Estimates, from a fitted model

Each compound, then its ML-estimated electron work function [electron volts]
As0.8Sb0.2 [R-3m, No. 166]: 4.7
Na4Pb23 intermetallic: 3.7
Co0.4Ni0.6 intermetallic [Fm-3m, No. 225]: 4.8
indium antimonide In3Sb4: 4.6
MgO8Sb2Sr2: 4.5
Zr2Ge [I4/mmm]: 3.5
aluminum gallium oxide Al1.88Ga0.12O3: 5.1
sodium manganese indium telluride Na5MnInTe6: 4.4
zinc tin sulfide Zn1.4Sn0.6S2 [P6_3mc, No. 186]: 5.1
CH6NGeCl3: 5.0
Ga2S5Sn4Te2: 4.9
La3Sm3InNi21 intermetallic: 3.6
I6Na2Se: 5.1
In0.3Si0.7: 4.5
rubidium zirconium sulfide Rb4ZrS4: 3.2